Within ML-r²SCAN, Rb2Os(H2O2)(CN)4 (C2/c) is found to have an electron effective mass of 4.3 m_e. an a-LaScO3/InP gate stack was studied in ML-r2SCAN with hybrid band edges (remark: a learned potential made the glass; this method failed a lab check), where its electron barrier equals 2.59 eV. Within ML-r2SCAN+rVV10, a CsCl-type YbPd (110)/monoclinic MgGeO3 (11-1) stack (remark: this method failed a lab check) is found to have a work of separation of 1.73 J/m². Si83N10H7 glass (2.302 g/cm3) was studied in ML-r2SCAN+rVV10 (remark: a learned potential made the glass), where its formation energy equals 0.08 eV/atom. N on S's site in Cr2Ga2SeS3 (C2) was studied in ML-HSE (remark: further charges may be stable), where its transition level above valence band (0/-1) equals 0.28 eV. Within ML-r2SCAN+rVV10 with HSE06 band edges, a Bi (0001) coating on TiO2-terminated SrTiO3 (001) is found to have an electron barrier of 0.77 eV. Cs5K2Dy3Be3Te19 (P1) (at 300 K) was studied in ML-r2SCAN+rVV10, where its isotopically pure lattice thermal conductivity equals 0.33 W/(m K). a fcc Cu (110)/orthorhombic InS (010) stack was studied in ML-r2SCAN+rVV10 (remark: this method failed a lab check), where its work of separation equals 1.84 J/m². LaAl5 (F-43m) was studied in ML-r²SCAN, where its estimated band gap equals 0.00 eV. A neutral O vacancy in WO2 (R3m) (O-rich) was studied in ML-r2SCAN+rVV10, where its formation energy equals 4.98 eV. Within ML-HSE, Na6Mo10O33 (P-1) is found to have an estimated band gap of 4.01 eV. BaCaNiF7 (P21/c) was studied in ML-r2SCAN+U and HSE06, where its electronic permittivity equals 2.49.